Estimated by a model fitted to DFT

When the +3 state of Mn in interstitial configuration in Hf0.5Zr0.5O2 in hafnia's polar orthorhombic form, with Hf and Zr in alternate (001) planes is calculated with surrogate HSE06, the kinetic barrier to long-range diffusion is 2.23 eV.